compound; method; remark; result
Ca4Bi2O(001) (I4/mmm)/YI3(0001) (R-3) heterojunction; ML-r2SCAN+rVV10 with HSE06 band edges; -; conduction band lineup (Ca4Bi2O measured from YI3) 0.88 eV
MnS(100) (Fm-3m)/Ba2ZnBi2(010) (Ibam) heterojunction; ML-r2SCAN+rVV10 with HSE06 band edges; -; conduction band lineup (MnS measured from Ba2ZnBi2) 1.03 eV
LaInO3(001) (Pnma)/Si(100) (Fd-3m) heterojunction; ML-r2SCAN+rVV10 with HSE06 band edges; -; conduction band lineup (LaInO3 measured from Si) 0.32 eV
P42/mnm SnO2(110) on C2/m Al2Si2O7(010); ML-r2SCAN+rVV10 with HSE06 band edges; -; conduction band lineup (SnO2 measured from Al2Si2O7) -4.85 eV
Cu2ZnSnS4(100) (I-4)/SiSe2(110) (Ibam) heterojunction; ML-r2SCAN+rVV10 with HSE06 band edges; -; conduction band lineup (Cu2ZnSnS4 measured from SiSe2) -1.02 eV
Fm-3m LiCl(100) on Pnnm RuP2(101); ML-r2SCAN+rVV10 with HSE06 band edges; -; conduction band lineup (LiCl measured from RuP2) 3.70 eV
Fm-3m PbS(100) on Pbcn Rh2S3(100); ML-r2SCAN+rVV10 with HSE06 band edges; -; conduction band lineup (PbS measured from Rh2S3) -0.46 eV
Cu2ZnSiS4(010) (Pmn21)/HoNiSb(110) (F-43m) heterojunction; ML-r2SCAN+rVV10 with HSE06 band edges; 4f levels left out; conduction band lineup (Cu2ZnSiS4 measured from HoNiSb) 1.01 eV
BaSnF6(01-12) (R-3)/InN(10-10) (P63mc) heterojunction, lattice match 2; ML-r2SCAN+rVV10 with HSE06 band edges; -; conduction band lineup (BaSnF6 measured from InN) 2.21 eV
CaHCl(001) (P4/nmm)/LiBr(110) (Fm-3m) heterojunction, lattice match 2; ML-r2SCAN+rVV10 with HSE06 band edges; -; conduction band lineup (CaHCl measured from LiBr) -1.16 eV
WO3(001) (P4/nmm)/ZnTe(111)B (F-43m) heterojunction; ML-r2SCAN+rVV10 with HSE06 band edges; -; conduction band lineup (WO3 measured from ZnTe) -2.78 eV
Y2SiO5(10-1) (C2/c)/PbI2(0001) (P63mc) [4H polytype] heterojunction; ML-r2SCAN+rVV10 with HSE06 band edges; -; conduction band lineup (Y2SiO5 measured from PbI2) 3.22 eV
MoS2(0001) (R3m)/LaYO3(100) (Pnma) heterojunction; ML-r2SCAN+rVV10 with HSE06 band edges; -; conduction band lineup (MoS2 measured from LaYO3) -4.02 eV
CaSe(100) (Fm-3m)/TaON(100) (P21/c) heterojunction; ML-r2SCAN+rVV10 with HSE06 band edges; -; conduction band lineup (CaSe measured from TaON) 1.51 eV
ZnSiAs2(101) (I-42d)/HfSiO4(110) (I41/amd) heterojunction; ML-r2SCAN+rVV10 with HSE06 band edges; -; conduction band lineup (ZnSiAs2 measured from HfSiO4) -1.08 eV
Fm-3m Xe(100) on Fm-3m ZrO2(111); ML-r2SCAN+rVV10 with HSE06 band edges; -; conduction band lineup (Xe measured from ZrO2) 1.70 eV